ML estimates (not calculations).

With ML-r2SCAN, we obtain for the (013) surface of GeTaO4 (Imma) an IP of 6.58 eV.